Approximate values from a learned model for materials that may not exist (not simulated directly)

1. ScNi2Ga/ZnO(0001) interface: ML-r2SCAN meta-GGA specific interfacial energy -3.10 J m-2
2. Cr3Ge on β-Ga2O3(-201): ML-r2SCAN meta-GGA specific interfacial energy 1.75 J m-2
3. PdBi2/β-Ga2O3(100) interface: ML-r2SCAN meta-GGA specific interfacial energy 1.06 J m-2
4. ScH2/AlN(10-10) interface: ML-r2SCAN meta-GGA specific interfacial energy 1.76 J m-2
5. ZrAs/InGaAs2(001) interface: ML-r2SCAN meta-GGA specific interfacial energy 0.72 J m-2
6. HfN on H-terminated diamond(111): ML-r2SCAN meta-GGA specific interfacial energy 0.25 J m-2
7. TiN/AlAs(001) interface: ML-r2SCAN meta-GGA specific interfacial energy 1.70 J m-2
8. NiSi2/Ge(110) interface: ML-r2SCAN meta-GGA specific interfacial energy 0.85 J m-2